1. RbAlO2 in P3121: ML-HSEsol (remark: without LO-TO splitting) highest phonon wavenumber at q = 0 (without LO–TO splitting) 904 cm-1
2. C2TaWO6 in P2_1/c: ML-r2SCAN+U (remark: without LO-TO splitting) highest phonon wavenumber at q = 0 (without LO–TO splitting) 1511 cm-1
3. GeS2 in P6_3mc: ML-r2SCAN+rVV10 (remark: without LO-TO splitting) highest phonon wavenumber at q = 0 (without LO–TO splitting) 399 cm-1
4. Cs2ErGaO4 in I-4: ML-PBE0 (remark: without LO-TO splitting) highest phonon wavenumber at q = 0 (without LO–TO splitting) 731 cm-1